Q: What does an ML model of the study of a defect (r²SCAN, against HSE06's band edges) give for Cu on Ga's site in GaN in P63mc (remark: further charges may be stable)?
A: The defect formation enthalpy at mid-gap E_F under the growth conditions most favourable to the defect is 4.0 eV.

Task: estimate the ML model of the study of a defect (r²SCAN+rVV10, against HSE06's band edges) result for H in an interstitial position (H_i) in Hg2MgTe3 in No. 9 (remark: further charges may be stable).
Answer: defect formation enthalpy at mid-gap E_F under the growth conditions most favourable to the defect 1.5 eV

Task: estimate the ML model of the study of a defect (r²SCAN+rVV10, against HSE06's band edges) result for Ho substituting for Na in NaSbP2S6 in P21/c (remark: further charges may be stable).
Answer: defect formation enthalpy at mid-gap E_F under the growth conditions most favourable to the defect 1.5 eV

Q: What does an ML model of the study of a defect (r²SCAN+rVV10, against HSE06's band edges, with one trapped carrier's self-interaction removed) give for a Si dopant on an As site (Si_As) in TaBa3As3O in No. 62 (remark: further charges may be stable)?
A: The defect formation enthalpy at mid-gap E_F under the growth conditions most favourable to the defect is 2.0 eV.

Q: What does an ML model of the study of a defect (r²SCAN, against HSE06's band edges) give for Fe in an interstitial position (Fe_i) in antifluorite Mg2Si (remark: further charges may be stable)?
A: The defect formation enthalpy at mid-gap E_F under the growth conditions most favourable to the defect is 1.7 eV.

Task: estimate the ML-r²SCAN with HSE06 band edges result for Zn in an interstitial position (Zn_i) in CeTlP2S6 in No. 14 (growth conditions giving the lowest defect formation energy) (remark: further charges may be stable).
Answer: formation energy ΔE_f with the Fermi level at the center of the bandgap 2.1 eV

Task: estimate the ML-r²SCAN with HSE06 band edges result for an Y dopant on a Sn site (Y_Sn) in SnBe2GeAs4 in No. 82 (growth conditions giving the lowest defect formation energy) (remark: further charges may be stable).
Answer: formation energy ΔE_f with the Fermi level at the center of the bandgap 2.1 eV

Task: estimate the ML-r²SCAN with HSE06 band edges result for Au vacancy in BaZrAu2O4 in I41/amd (in the growth that favours it most) (remark: further charges may be stable).
Answer: formation energy ΔE_f with the Fermi level at the center of the bandgap 0.3 eV

Q: What does an ML model of the study of a defect (r²SCAN+rVV10, against HSE06's band edges) give for a S dopant on an As site (S_As) in SbAsO3 in No. 14 (remark: further charges may be stable)?
A: The defect formation enthalpy at mid-gap E_F under the growth conditions most favourable to the defect is 2.0 eV.

Q: What does ML-r²SCAN with HSE06 band edges give for a C dopant on an O site (C_O) in Mg2SiO4 in No. 74 (growth conditions giving the lowest defect formation energy) (remark: further charges may be stable)?
A: The formation energy ΔE_f with the Fermi level at the center of the bandgap is 5.4 eV.

Task: estimate the ML model of the study of a defect (r²SCAN, against HSE06's band edges) result for N in an interstitial position (N_i) in Al2InP3 in No. 9 (remark: further charges may be stable).
Answer: defect formation enthalpy at mid-gap E_F under the growth conditions most favourable to the defect 3.3 eV

Q: What does ML-r²SCAN+rVV10 with HSE06 band edges give for a Ba dopant on a Hg site (Ba_Hg) in HgCu2SiTe3S in No. 8 (growth conditions giving the lowest defect formation energy) (remark: further charges may be stable)?
A: The formation energy ΔE_f with the Fermi level at the center of the bandgap is 1.8 eV.

Task: estimate the ML model of the study of a defect (r²SCAN, against HSE06's band edges, with one trapped carrier's self-interaction removed) result for a Bi dopant on a S site (Bi_S) in ordered BeTe0.75S0.25 in No. 115 (remark: further charges may be stable).
Answer: defect formation enthalpy at mid-gap E_F under the growth conditions most favourable to the defect 1.4 eV

Task: estimate the ML model of the study of a defect (r²SCAN, against HSE06's band edges) result for a Cl dopant on a Se site (Cl_Se) in Ag3Y2LaCa3Se9 in No. 12 (remark: further charges may be stable).
Answer: defect formation enthalpy at mid-gap E_F under the growth conditions most favourable to the defect 1.1 eV

Task: estimate the ML model of the study of a defect (r²SCAN, against HSE06's band edges) result for interstitial B in ZrSn2O6 in P-31m (remark: further charges may be stable).
Answer: defect formation enthalpy at mid-gap E_F under the growth conditions most favourable to the defect -0.3 eV

Q: What does ML-r²SCAN+rVV10 with HSE06 band edges give for Cu vacancy in Li4Cu2SbAsS8 in P-4 (in the growth that favours it most) (remark: further charges may be stable)?
A: The formation energy ΔE_f with the Fermi level at the center of the bandgap is 0.5 eV.

Task: estimate the ML-r²SCAN+rVV10 with HSE06 band edges result for a Sb dopant on a Te site (Sb_Te) in Ga3CuAs2Te2 in No. 115 (growth conditions giving the lowest defect formation energy) (remark: further charges may be stable).
Answer: formation energy ΔE_f with the Fermi level at the center of the bandgap 0.4 eV

Task: estimate the ML-r²SCAN with HSE06 band edges result for a Se dopant on a N site (Se_N) in Mg2PN3 in No. 36 (growth conditions giving the lowest defect formation energy) (remark: further charges may be stable).
Answer: formation energy ΔE_f with the Fermi level at the center of the bandgap 4.2 eV

Q: What does an ML model of the study of a defect (r²SCAN, against HSE06's band edges) give for S in an interstitial position (S_i) in MgCaC3 in No. 11 (remark: further charges may be stable)?
A: The defect formation enthalpy at mid-gap E_F under the growth conditions most favourable to the defect is 4.2 eV.

Task: estimate the ML-r²SCAN with HSE06 band edges result for interstitial Ga (Ga_i) in GaNa3O3 in No. 12 (growth conditions giving the lowest defect formation energy) (remark: further charges may be stable).
Answer: formation energy ΔE_f with the Fermi level at the center of the bandgap 1.6 eV

Q: What does ML-r²SCAN with HSE06 band edges give for interstitial O (O_i) in CaAl2O7B2 in No. 155 (growth conditions giving the lowest defect formation energy) (remark: further charges may be stable)?
A: The formation energy ΔE_f with the Fermi level at the center of the bandgap is 2.2 eV.

Q: What does ML-r²SCAN with HSE06 band edges give for a N dopant on a P site (N_P) in AlSiP3 in No. 62 (growth conditions giving the lowest defect formation energy) (remark: further charges may be stable)?
A: The formation energy ΔE_f with the Fermi level at the center of the bandgap is 1.9 eV.

Task: estimate the ML model of the study of a defect (r²SCAN, against HSE06's band edges) result for a Si dopant on a Ga site (Si_Ga) in Ga2Ag2SeS3 in No. 5 (remark: further charges may be stable).
Answer: defect formation enthalpy at mid-gap E_F under the growth conditions most favourable to the defect 0.4 eV

Q: What does ML-r²SCAN with HSE06 band edges give for interstitial Al (Al_i) in Al2Ca3P4 in No. 15 (growth conditions giving the lowest defect formation energy) (remark: further charges may be stable)?
A: The formation energy ΔE_f with the Fermi level at the center of the bandgap is 2.4 eV.

Task: estimate the ML-r²SCAN with HSE06 band edges result for N on O's site in AuScAs2O7 in C2 (in the growth that favours it most) (remark: further charges may be stable).
Answer: formation energy ΔE_f with the Fermi level at the center of the bandgap 3.7 eV

Q: What does ML-r²SCAN with HSE06 band edges give for a S dopant on a F site (S_F) in MgSrF4 in No. 36 (growth conditions giving the lowest defect formation energy) (remark: further charges may be stable)?
A: The formation energy ΔE_f with the Fermi level at the center of the bandgap is 2.4 eV.

Task: estimate the ML-r²SCAN+rVV10 with HSE06 band edges result for As on Te's site in Ga2Te5 in I4/m (in the growth that favours it most) (remark: further charges may be stable).
Answer: formation energy ΔE_f with the Fermi level at the center of the bandgap 0.5 eV

Task: estimate the ML-r²SCAN with HSE06 band edges result for Cl on O's site in K3AgO2 in Ibam (in the growth that favours it most) (remark: further charges may be stable).
Answer: formation energy ΔE_f with the Fermi level at the center of the bandgap 2.5 eV

Task: estimate the ML-r²SCAN+rVV10 with HSE06 band edges result for Mg on Li's site in LiAgHgGeS4 in P-6m2 (in the growth that favours it most) (remark: further charges may be stable).
Answer: formation energy ΔE_f with the Fermi level at the center of the bandgap 0.2 eV

Q: What does ML-r²SCAN+rVV10 with HSE06 band edges give for a Pb dopant on a Bi site (Pb_Bi) in Bi2SrO4 in No. 12 (growth conditions giving the lowest defect formation energy) (remark: further charges may be stable)?
A: The formation energy ΔE_f with the Fermi level at the center of the bandgap is 0.4 eV.

Task: estimate the ML model of the study of a defect (r²SCAN+rVV10, against HSE06's band edges) result for As in an interstitial position (As_i) in SnCe2Se4 in No. 62 (remark: further charges may be stable).
Answer: defect formation enthalpy at mid-gap E_F under the growth conditions most favourable to the defect 1.5 eV

Q: What does an ML model of the study of a defect (r²SCAN+rVV10, against HSE06's band edges) give for a Zn dopant on a Hg site (Zn_Hg) in Cd2HgS3 in No. 9 (remark: further charges may be stable)?
A: The defect formation enthalpy at mid-gap E_F under the growth conditions most favourable to the defect is 0.0 eV.